Machine-learning estimates, not calculations

We ran estimated r2SCAN+rVV10 on Ba5Nb4O15(0001) on a LiNbO2(0001) substrate and found that its work of separation is 1.97 J/m^2.

We ran estimated r2SCAN+rVV10 on YbIn(110) on a hexagonal GaN(11-20) substrate (remark: this method failed a lab check: work of separation) and found that its work of separation is 1.7 J/m^2.

We ran estimated r2SCAN+rVV10 on F-43m ZnTe(110) on P63/mmc K3Bi(0001) and found that its work of separation is 0.3 J/m^2.

We ran estimated r2SCAN+rVV10 on Na(110) on NiSi2(111) (fluorite structure) (remark: this method has passed no lab check, and failed one on pairs that react) and found that its work of separation is 1.46 J/m^2.

We ran estimated r2SCAN+rVV10 on TaSe3(10-1) on an YH2(111) substrate and found that its work of separation is 1.53 J/m^2.

We ran estimated r2SCAN+rVV10 on CaS(100) on a rhombohedral GeTe(11-20) substrate and found that its work of separation is 0.36 J/m^2.

We ran estimated r2SCAN+rVV10 on Be(0001) bonded to VSi2(0001) (C40 structure) (remark: this method has passed no lab check, and failed one on pairs that react) and found that its work of separation is 2.89 J/m^2.

When rhombohedral Al2O3(0001) on a PbI2(0001) substrate is calculated with estimated r2SCAN+rVV10, the work of separation is 0.37 J/m^2.

We ran estimated r2SCAN+rVV10 on I-42d CuAlTe2(110) on I-43d Th3P4(110) and found that its work of separation is 1.16 J/m^2.

When La(111) bonded to B-ended YB2(0001) (aluminium diboride structure) is calculated with estimated r2SCAN+rVV10 (remark: this method has passed no lab check, and failed one on pairs that react), the work of separation is 4.71 J/m^2.

When hexagonal Co(0001) on a SrTiO3(100) substrate is calculated with estimated r2SCAN+rVV10 (remark: this method failed a lab check: work of separation), the work of separation is 1.39 J/m^2.

When hexagonal NbN(10-11) on a LiRhO2(10-14) substrate is calculated with estimated r2SCAN+rVV10 (remark: this method failed a lab check: work of separation), the work of separation is 3.8 J/m^2.

We ran estimated r2SCAN+rVV10 on Pm-3m Ti3InN(100) on P6/mmm YGa2(10-11) and found that its work of separation is 2.42 J/m^2.

When Co2MnSi(110) on a BaNbO3(100) substrate is calculated with estimated r2SCAN+rVV10, the work of separation is 2.06 J/m^2.

We ran estimated r2SCAN+rVV10 on Pnma PdGe(111) on Im-3m Nb(110) and found that its work of separation is 3.84 J/m^2.

When I4/mmm SrO2(001) on Imma Zn2SnO4(010) [spinel (110)] is calculated with estimated r2SCAN+rVV10, the work of separation is 0.89 J/m^2.

We ran estimated r2SCAN+rVV10 on SiTe2(0001) on a PdSi(111) substrate and found that its work of separation is 1.19 J/m^2.

When P63/mmc Ti3SiC2(0001) on P6322 Ni3N(0001) is calculated with estimated r2SCAN+rVV10, the work of separation is 5.71 J/m^2.

When CaAg(001) on a BaSrTi2O6(100) [perovskite (110)] substrate is calculated with estimated r2SCAN+rVV10 (remark: this method failed a lab check: work of separation), the work of separation is 1.63 J/m^2.

We ran estimated r2SCAN+rVV10 on MoN(11-20) on an AlAs(110) substrate (remark: this method failed a lab check: work of separation) and found that its work of separation is 1.84 J/m^2.

We ran estimated r2SCAN+rVV10 on Tm(0001) on a Pt(110) substrate and found that its work of separation is 5.75 J/m^2.

When YSb(100) on a WB(001) substrate is calculated with estimated r2SCAN+rVV10, the work of separation is 2.08 J/m^2.

When rhombohedral BaTiO3(11-20) on a ZnSnP2(110) substrate is calculated with estimated r2SCAN+rVV10, the work of separation is 1.16 J/m^2.

When Ru2B3(10-10) on a Ti2GaN(10-10) substrate is calculated with estimated r2SCAN+rVV10, the work of separation is 2.98 J/m^2.

We ran estimated r2SCAN+rVV10 on YCu5(10-10) on a Cu6Sn5(110) substrate and found that its work of separation is 2.7 J/m^2.

We ran estimated r2SCAN+rVV10 on TaB2(10-12) on a CuGaS2(110) substrate (remark: this method failed a lab check: work of separation) and found that its work of separation is 2.01 J/m^2.

We ran estimated r2SCAN+rVV10 on Cu(100) on a monoclinic BiVO4(110) substrate (remark: this method failed a lab check: work of separation) and found that its work of separation is 0.99 J/m^2.

We ran estimated r2SCAN+rVV10 on Rh(001) bonded to C(001) (diamond structure) (remark: this method failed its lab check) and found that its work of separation is 4.01 J/m^2.

We ran estimated r2SCAN+rVV10 on Mo3Ge(111) on a KDyS2(0001) substrate (remark: this method failed a lab check: work of separation) and found that its work of separation is 0.48 J/m^2.

When NbTe4(110) on a VIr3(100) substrate is calculated with estimated r2SCAN+rVV10, the work of separation is 2.58 J/m^2.

We ran estimated r2SCAN+rVV10 on Al(111) bonded to LaInO3(001) (orthorhombic perovskite structure) (remark: this method failed a lab check: a work of adhesion's change between two substrates) and found that its work of separation is 1.73 J/m^2.

When Au(111) bonded to Pd2Si(11−21) (Fe2P structure) is calculated with estimated r2SCAN+rVV10 (remark: this method has passed no lab check, and failed one on pairs that react), the work of separation is 2.26 J/m^2.